## Mg3Re on amorphous Al2O3
ML-r2SCAN meta-GGA results
remark: a learned potential made the glass
unrelaxed Wad: 1.7 J/m^2

## crystalline W₃ZrN₄/amorphous zirconia, with 4.5 interfacial O atoms per nm²
ML-r2SCAN meta-GGA results
remark: a learned potential made the glass
unrelaxed Wad: 4.7 J/m^2

## Ti3In on amorphous HfO2
ML-r2SCAN meta-GGA results
remark: a learned potential made the glass
unrelaxed Wad: 2.9 J/m^2

## crystalline V₃HfC₄/amorphous zirconia
ML-r2SCAN meta-GGA results
remark: a learned potential made the glass
unrelaxed Wad: 1.7 J/m^2

## crystalline HfNiC2 on amorphous Al2O3
ML-r2SCAN meta-GGA results
remark: a learned potential made the glass
unrelaxed Wad: 1.8 J/m^2

## Bi₃Sr/amorphous silica
ML-r2SCAN meta-GGA results
remark: a learned potential made the glass
unrelaxed Wad: 0.9 J/m^2

## crystalline TaZrN2 on amorphous HfO2
ML-r2SCAN meta-GGA results
remark: a learned potential made the glass
unrelaxed Wad: 1.2 J/m^2

## Zr₃In/amorphous zirconia
ML-r2SCAN meta-GGA results
remark: a learned potential made the glass
unrelaxed Wad: 3.4 J/m^2

## V₃Pd/amorphous zirconia, with 7 interfacial O atoms per nm²
ML-r2SCAN meta-GGA results
remark: a learned potential made the glass
unrelaxed Wad: 3.0 J/m^2

## largely disordered Ni₃Zr/amorphous hafnium silicate
ML-r2SCAN meta-GGA results
remark: a learned potential made the glass
unrelaxed Wad: 2.5 J/m^2

## crystalline MoCdC₂/amorphous zirconia, with 4.5 interfacial O atoms per nm²
ML-r2SCAN meta-GGA results
remark: a learned potential made the glass
unrelaxed Wad: 3.0 J/m^2

## ZnCa/amorphous hafnium oxide
ML-r2SCAN meta-GGA results
remark: a learned potential made the glass
unrelaxed Wad: 2.6 J/m^2

## crystalline W3TaC4 on amorphous HfSiO4 with 4.5 O/nm² between them
ML-r2SCAN meta-GGA results
remark: a learned potential made the glass
unrelaxed Wad: 1.7 J/m^2

## crystalline NbYN₂/amorphous alumina
ML-r2SCAN meta-GGA results
remark: a learned potential made the glass
unrelaxed Wad: 1.9 J/m^2

## Pd₃Ta/amorphous zirconia, with 7 interfacial O atoms per nm²
ML-r2SCAN meta-GGA results
remark: a learned potential made the glass
unrelaxed Wad: 3.4 J/m^2

## FeGa/amorphous zirconia, with 4.5 interfacial O atoms per nm²
ML-r2SCAN meta-GGA results
remark: a learned potential made the glass
unrelaxed Wad: 2.4 J/m^2